Estimates, from a fitted model

Each compound, then its ML-estimated rigidity modulus [GPa]
Y₀.₉₈Mn₀.₀₂InO₃, 63
VHO₂, 68
Cr2GeOs, 103
CrVSe₄, 22.9
GaCoNi (Fm-3m), 66
SrCu₂Ge₂O₇, 32.6
Pr₃TeCo₄P₉, 73
Zn2Si0.196Sn0.294Cu0.5Bi0.01, 38.4
cubic Tb₄As₂.₂₅Sb₀.₇₅ (I4̄3d), 42.4
SrH2S2, 10.6
V2Cr2H8O7 (C2/c), 34.1
Ti0.9Ga0.1, 51
ScTiV, 33.7
Ca₀.₀₃Sr₀.₉₇O, 58
Al(TaB)2, 163
Ti₃SiC₁.₈N₀.₂, 144
BaGa(ClO3)5, 12.3
FeNbP, 137
TiCdNi₂As₂, 47.6
orthorhombic KGa₂Sb₃O₈ (Pbca), 21.8
Nd4Mn3W2S3O24, 38.3
BaGd2Al2O7, 94
Ca(HN)₂, 23.3
AlO₄, 55
Al0.8Co3.792Ni2.528W0.88, 96
BrFe₂, 17.8
CrRh, 111
Cs0.82Rb1.18, 0.81
ZnN₆, 9.5
LaAl₀.₁Ni₄.₉, 60
Cu₀.₃Ti₀.₇O₂, 78
Ho₂ZnSi₂, 70